ordered Sr0.2Ca0.8O (C2/m), Li dopant on a Sr site (LiSr) by ML-DD-RSH-CAM (remark: further charges may be stable) → charge-state transition level (+/0) referenced to the VBM 1.20 eV
BN (P6_3/mmc), As dopant on a N site (AsN) by ML-r²SCAN+rVV10 with HSE06 band edges (remark: further charges may be stable) → charge-state transition level (+/0) referenced to the VBM 0.73 eV
Na2Nb4O7(SeO3)4 (P-1), Se monovacancy (VSe) by ML-r²SCAN with HSE06 band edges (remark: further charges may be stable) → charge-state transition level (+/0) referenced to the VBM 1.50 eV
CdAlAsTe (R3m), antisite Te on the As sublattice (TeAs) by ML-r²SCAN+rVV10 with HSE06 band edges (remark: further charges may be stable) → charge-state transition level (+/0) referenced to the VBM 1.46 eV
Cs5FeMo4O16 (cesium iron molybdenum oxide) (C2/c), antisite Fe on the Cs sublattice (FeCs) by ML-r²SCAN with HSE06 band edges (remark: further charges may be stable) → charge-state transition level (+/0) referenced to the VBM 3.28 eV
Zn2OS (I-42d), Cl dopant on a S site (ClS) by ML-r²SCAN with HSE06 band edges (remark: further charges may be stable) → charge-state transition level (+/0) referenced to the VBM 2.58 eV
Ca6Sc3Al3As6P4 (P-1), P self-interstitial (P_i) by ML-r²SCAN with HSE06 band edges (remark: further charges may be stable) → charge-state transition level (+/0) referenced to the VBM 0.36 eV
CdBeO2 (cadmium beryllium oxide) (Pna2_1), Be self-interstitial (Be_i) by ML-DFT-HSE06 (remark: further charges may be stable) → charge-state transition level (+/0) referenced to the VBM 2.96 eV
Cs2KRbS2 (cesium potassium rubidium sulfide) (I2_13), Li interstitial defect (Li_i) by ML-r²SCAN+rVV10 with HSE06 band edges (remark: further charges may be stable) → charge-state transition level (+/0) referenced to the VBM 3.17 eV
Sr3N2 (strontium nitride) (Ia-3), La dopant on a Sr site (LaSr) by ML-r²SCAN with HSE06 band edges (remark: further charges may be stable) → charge-state transition level (+/0) referenced to the VBM 1.52 eV
CaB2O4 (P2_1/m), B self-interstitial (B_i) by ML-DFT-HSE06 (remark: further charges may be stable) → charge-state transition level (+/0) referenced to the VBM 4.61 eV
CsTl2NbO4 (cesium thallium niobium oxide) (Pmn2_1), W dopant on a Nb site (WNb) by ML-r²SCAN with HSE06 band edges (remark: further charges may be stable) → charge-state transition level (+/0) referenced to the VBM 2.62 eV